Machine-learning estimates, not calculations

ML-predicted hybrid DFT (HSE06) gives the sulfur-hydrogen pair (S_C–H_i) in 3C-CSi (#216) (remark: shallow levels aren't counted) a (3+/+) thermodynamic transition level above the valence band edge of 0.58 eV.